Neural-network predictions for possibly hypothetical materials

We ran ML-HSE06 on CdBeO$_2$ (space group No. 61) and found that its estimated band gap E$_g$ is 2.92 eV.